formula	functional	remark	n-type Schottky barrier [eV]
monolayer HfSe2 on Hf(0001)	ML-r2SCAN+rVV10 with HSE06 band edges	this method failed a lab check	0.22